Learned estimates of DFT results

We ran ML-DD-RSH-CAM on a missing selenium atom (v_Se) in Ga3LiP2Se2 (space group P-4m2) (remark: further charges may be stable) and found that its (−/0) acceptor level above the valence band is 1.98 eV.
When interstitial hafnium (Hf_i) in HfMo2O8 (hafnium molybdate) (space group C2/c) is calculated with ML-r2SCAN with HSE06 band edges (remark: further charges may be stable), the (−/0) acceptor level above the valence band is 3.82 eV.
When Ca vacancy in Ca2SO3 (space group P21/c) is calculated with ML-r2SCAN with HSE06 band edges (remark: further charges may be stable), the (−/0) acceptor level above the valence band is 0.79 eV.
When Mn on Nb's site in Ag3NbS4 (space group P-43m) is calculated with ML-DD-RSH-CAM (remark: further charges may be stable), the (−/0) acceptor level above the valence band is 0.87 eV.